# Surrogate-model predictions for materials that may not exist

Task: estimate the ML-DFT (r2SCAN) result for Ti8Ga4CoW2Au (I-4m2, #119).
Answer: lowest plasmon frequency 17.1 eV

Task: estimate the ML-DFT (r2SCAN) result for Mg3Ta3Cr2Ni3Pt3 (I-4, #82).
Answer: lowest plasmon frequency 16.4 eV

Task: estimate the ML-DFT (r2SCAN) result for Hf3TiV12NiMo3 (P1, #1).
Answer: lowest plasmon frequency 12.5 eV

Task: estimate the ML-DFT (r2SCAN) result for VCr6Ga5 (Immm).
Answer: lowest plasmon frequency 17.1 eV

Q: What does ML-DFT (r2SCAN) give for PdAu3In3Nb3 (P3m1, #156)?
A: The lowest plasmon frequency is 12.9 eV.

Task: estimate the ML-DFT (r2SCAN) result for Pa5Ni6F (Immm, #71).
Answer: lowest plasmon frequency 14.6 eV

Q: What does ML-DFT (r2SCAN) give for Hf3GaSiNi6Te3 (I4mm, #107)?
A: The lowest plasmon frequency is 17.6 eV.

Q: What does ML-DFT (r2SCAN) give for SmTi3Ni4Pb2 (P4/mbm, #127)?
A: The lowest plasmon frequency is 14.3 eV.

Q: What does ML-DFT (r2SCAN) give for Mg5Ag5Au2 (I4_1/a, #88)?
A: The lowest plasmon frequency is 8.0 eV.

Q: What does ML-DFT (r2SCAN) give for GaMo3As3W (C2/m, #12)?
A: The lowest plasmon frequency is 21.7 eV.

Q: What does ML-DFT (r2SCAN) give for ordered Zn2Ga0.5In0.5 (P-1, #2)?
A: The lowest plasmon frequency is 12.1 eV.

Task: estimate the ML-DFT (r2SCAN) result for ordered Te2Sn0.5Ge0.5 (Cmcm, #63).
Answer: lowest plasmon frequency 15.5 eV

Task: estimate the ML-DFT (r2SCAN) result for Ca2NiPdZn (Imm2, #44).
Answer: lowest plasmon frequency 8.7 eV

Q: What does ML-DFT (r2SCAN) give for La3Pd2Ge2As3 (I4/mmm, #139)?
A: The lowest plasmon frequency is 13.7 eV.

Task: estimate the ML-r2SCAN+rVV10 result for BaLa4Y3Se8 (R-3m, #166).
Answer: lowest plasmon frequency 11.0 eV

Q: What does ML-DFT (r2SCAN) give for La2Pt3Ti4Sn (R-3m, #166)?
A: The lowest plasmon frequency is 13.2 eV.